Formula, Space group, Case, Functional, Remark, Result
melt-quenched amorphous Se0.86Si0.09As0.05, -, -, an ML model of a learned potential, -, density 3.83 g cm⁻³
Pt3Ta2Se8, "Pbam, orthorhombic", "vanadium replacing tantalum, under the most favorable growth conditions for the defect", ML-r²SCAN with HSE06 band edges, further charges may be stable, ΔHf (EF = E_VBM + Eg/2) 0.47 eV
In, P63/mmc, dilute Co solute, ML-r²SCAN, -, solution energy E_sol (elemental solute reference) 1.53 eV
melt-quenched amorphous Ti0.4Bi0.35Ta0.25O1.95, -, -, ML-r²SCAN+rVV10, a learned potential made the glass, E 82 GPa
Ba2Y2CoTe2O12, R-3, -, ML-HSE, -, high-frequency dielectric constant 3.70
Cu2BaO3 (011), "Immm, orthorhombic", -, ML-r²SCAN+rVV10, -, valence band maximum below the vacuum level 2.65 eV
Cu3NiSr2Sb4, "P-4m2, tetragonal", -, ML-r²SCAN, -, formation energy per atom -0.49 eV per atom
AgP7, I41/acd, -, ML-r²SCAN, -, bulk modulus B0 46.2 GPa
solid solution of tellurium in copper at a temperature of 700 K, -, -, ML-r²SCAN, -, Gibbs free energy of grain boundary segregation -0.93 eV
Ta2NiBa3O9 (01-14), "P-3m1, trigonal", from the bulk band edges, ML-r²SCAN, -, valence band maximum below the vacuum level 5.84 eV
Rh(111)–ruthenium diboride-type OsB2(110) interface, -, -, ML-r²SCAN+rVV10, this method failed a lab check, ideal work of separation 4.60 J/m²
RhCo2Li (311), "F-43m, cubic", -, ML-r²SCAN, -, work function 3.73 eV
BaSrV4Sn2O16, I-4m2, (100) surface, ML-r²SCAN+rVV10, -, valence band maximum below the vacuum level 7.55 eV
"melt-quenched amorphous silicon boron strontium oxynitride (B/(Si+B+Sr) = 0.14, Sr/(Si+B+Sr) = 0.11, N/(N+O) = 0.38)", -, -, ML-r²SCAN+rVV10, a learned potential made the glass, E 101 GPa
melt-quenched amorphous W0.3Se0.26Ge0.23Si0.21, -, -, ML-r²SCAN, a learned potential made the glass, static relative permittivity 16.2
Mo2CuO4 (101), "Fd-3m, cubic", -, ML-r²SCAN+U, -, γ_surf 1.26 J/m²